# Output of a DFT surrogate for known or invented materials (not simulated directly)

ML-DFT-r2SCAN run on Ag1 Ba1 Pd1 Zn1 [F-43m] finished: bulk modulus = 49 GPa
ML-r2SCAN+rVV10 with HSE06 band edges run on monolayer WSi2N4 on Au(110) (remark: this method failed a lab check) finished: electron barrier = 1.3 eV
ML-r2SCAN+rVV10 run on melt-quenched amorphous 55Ta2O5–38Nb2O5–7Ga2O3 (mol%) (remark: a learned potential made the glass) finished: density = 6.0 g/cm³
ML-DFT-r2SCAN run on antifluorite Mg2C finished: mean electron mass = 0.25 electron masses
ML-r2SCAN+rVV10 with HSE06 band edges run on Nb2CS2/1L WSSe (S side down) contact (remark: this method failed a lab check) finished: electron barrier = 1.5 eV
ML-r2SCAN+rVV10 run on Au3 Li4 Te1 [Cmmm] finished: plasma frequency = 4.8 eV
ML-DFT-r2SCAN run on YAsO4 [P21/c], (10-1) surface, from the bulk band edges finished: ionization potential = 8.1 eV
ML-r2SCAN+rVV10 with HSE06 band edges run on R-3m KPrTe2(10-14) on Fm-3m SrTe(100) (remark: 4f levels left out) finished: valence offset (film less substrate) = 0.1 eV